crystal, functional, remark, unrelaxed interfacial separation energy per unit area [J/m²]
Ni₃Co–a-HfSiO₄ interface, ML-r2SCAN, a learned potential made the glass, 1.13